Surrogate-model predictions for materials that may not exist.

- Si0.96875Sn0.03125/Si0.78125Ge0.21875 on Si0.03Ge0.97(001): ML-HSE06 with spin–orbit coupling (remark: this method failed a lab check) electron barrier from the first layer into the second 0.10 eV
- InGaAs (6.25% In)/InGaAs (37.5% In) heterojunction grown on In0.25Al0.75As(001): ML-HSE06 with spin–orbit coupling (remark: this method failed a lab check) electron barrier from the first layer into the second -0.19 eV
- InPSb (31.25% Sb)/InAlAs (25% In) heterojunction grown on InP(001): ML-HSE06 with spin–orbit coupling (remark: this method failed a lab check) electron barrier from the first layer into the second 0.58 eV
- ZnS0.25Se0.375Te0.375/In0.375Ga0.625As0.75Sb0.25 on InP(001): ML-HSE06 with spin–orbit coupling (remark: this method failed a lab check) electron barrier from the first layer into the second -0.65 eV
- In0.3125Ga0.6875As0.375P0.625/AlGaAs (56.25% Al) heterojunction grown on Ge(110): ML-HSE06 with spin–orbit coupling (remark: this method failed a lab check) electron barrier from the first layer into the second 0.27 eV
- In0.125Ga0.875As0.125Sb0.875/InGaAs (56.25% In) heterojunction grown on GaSb(110): ML-HSE06 with spin–orbit coupling (remark: this method failed a lab check) electron barrier from the first layer into the second -0.79 eV
- GaAs/Al0.75Ga0.25As0.625P0.375 on Si(001): ML-HSE06 with spin–orbit coupling (remark: this method failed a lab check) electron barrier from the first layer into the second -0.16 eV
- SiGe (65.625% Ge)/Al0.125Ga0.875As0.875Sb0.125 heterojunction grown on Al0.4375Ga0.5625P(001): ML-HSE06 with spin–orbit coupling (remark: this method failed a lab check) electron barrier from the first layer into the second 0.14 eV